Q: What does ML-r²SCAN give for a (100) slab of InFe intermetallic (space group No. 221)?
A: The work function is 4.0 eV.

Task: estimate the ML-GGA-PBEsol result for a (301) slab of lutetium palladium silicide (LuPd2Si) (space group No. 62).
Answer: work function 4.2 eV

Task: estimate the ML-r²SCAN result for a (010) slab of La2Sn5 intermetallic (space group No. 65).
Answer: work function 3.9 eV

Task: estimate the ML-r²SCAN result for a (110) slab of ordered Hf0.5Ti0.5In0.5Al0.5 (space group No. 99).
Answer: work function 4.0 eV